cubic CaCu₄Zn (No. 216)
functional: ML-r2SCAN
ε_2^inter(3 eV): 7.9

SiBr2Cl2 (P21/c)
functional: ML-r2SCAN+rVV10
calculated density: 2.76 g/cm³

orthorhombic TiTa₅W₆ (No. 71)
functional: ML-r2SCAN
lightness in the CIE L*a*b* color space: 74.5

hexagonal Ti₂Mn₃Si₄ (No. 187)
functional: ML-r2SCAN
predicted SOC-corrected band gap: 0.00 eV